Estimates, from a fitted model

ML-estimated lattice parameter a [nm]:
ZrNbMoW [Im-3m]: 0.3842
trigonal CaMgBN₂ [No. 164]: 0.3887
DyCu3(OH)6I3 [P-3m1]: 0.713
hexagonal TiCo₃C₁₂IN₁₂ [No. 173]: 1.025
hexagonal SiSrZn [No. 194]: 0.4280
hexagonal Zr₄.₈₁Ge₃Ru₀.₁₉ [No. 193]: 0.821
hexagonal ScCr₂ [No. 194]: 0.5292
hexagonal K₃Sr₃GaP₄ [No. 186]: 0.968
rhombohedral BaNaFe₉O₁₅ [No. 161]: 0.722
cubic LiCs₂SmCl₆ [No. 225]: 1.030
tetragonal RbSn₃ [No. 119]: 0.877
AuIr5 [P6/mmm]: 0.3603
cubic Pr₂₁Co₈N₇C₁₂ [No. 225]: 0.698
Ti0.6Zr0.4 [P6/mmm]: 0.5330
hexagonal Gd₃AlCuS₇ [No. 173]: 0.953
hexagonal Nb₀.₂B₂Mo₀.₈ [No. 191]: 0.3034